formula & symmetry & method & heat of formation [eV/atom] \\
\hline
LaSeRhAs$_{2}$ & I$\bar{4}$m2 & ML-r2SCAN meta-GGA & -1.0 \\
Ca$_{2}$Sc$_{2}$Hf$_{5}$B$_{8}$ & I4mm & ML-r2SCAN meta-GGA & -0.6 \\
NiHf$_{7}$O$_{16}$ & C222 & ML-r2SCAN meta-GGA & -3.4 \\
MnTcO$_{4}$Cl & C2/m & ML-r²SCAN+U & -1.6 \\
Rb2ZrCdPb3O7 & P-1 & ML-r²SCAN+rVV10 & -1.9 \\
ordered Cd$_{0.5}$Zn$_{0.5}$P$_{2}$ & C222$_{1}$ & ML-r²SCAN+rVV10 & -0.2 \\
Sc$_{4}$CrSb & C2/c & ML-r2SCAN meta-GGA & -0.3 \\
NbPt$_{3}$Ga$_{2}$ & P$\bar{3}$m1 & ML-r2SCAN meta-GGA & -0.6 \\